Machine-learning estimates, not calculations

* Cu(111)/HfSi(111) stack: surrogate r²SCAN+rVV10 (remark: this method has passed no lab check, and failed one on pairs that react) interface separation energy 2.94 J m⁻²
* Nb2GaC(0001) [P6_3/mmc]/Bi2Al4O9(010) [Pbam]: surrogate r²SCAN+rVV10 (remark: this method failed a lab check: work of separation) work of separation per unit area 2.75 J m⁻²
* V5Si3(101) [I4/mcm]/Nb3B2(111) [P4/mbm]: surrogate r²SCAN+rVV10 work of separation per unit area 4.9 J m⁻²
* In(101) on SrMoO4(001) (scheelite structure): surrogate r²SCAN+rVV10 (remark: this method failed a lab check: a work of adhesion's change between two substrates) interface separation energy 0.41 J m⁻²
* NbN(10-10) [P-6m2]/PdAs2(110) [Pa-3]: surrogate r²SCAN+rVV10 work of separation per unit area 1.09 J m⁻²
* Fm-3m Rh(110) on Fd-3m PrPt2(100): surrogate r²SCAN+rVV10 work of separation per unit area 4.4 J m⁻²
* YNi2(110) [Fd-3m]/LaPb3(100) [Pm-3m]: surrogate r²SCAN+rVV10 work of separation per unit area 2.25 J m⁻²
* Cmc21 BaZnF4(010) on I41/a BaWO4(001): surrogate r²SCAN+rVV10 work of separation per unit area 0.56 J m⁻²